# Machine-learning estimates (not calculations)

a (110)-oriented TaCoBa2O6 surface (Fm-3m, no. 225) (from the bulk band edges) was studied in ML-r²SCAN+U, where its VBM depth below vacuum equals 6.55 eV.

Within ML-r2SCAN meta-GGA, a (011)-oriented HfLa2Se5 surface (Pnma, no. 62) (from the bulk band edges) is found to have a VBM depth below vacuum of 4.60 eV.

a (001)-oriented FeSr2AsP8S23 surface (P2_1/c, no. 14) (from the bulk band edges) was studied in ML-r²SCAN+rVV10, where its VBM depth below vacuum equals 6.24 eV.

a (010)-oriented YGaAs2 surface (Pmc2_1, no. 26) (from the bulk band edges) was studied in ML-r2SCAN meta-GGA, where its VBM depth below vacuum equals 4.81 eV.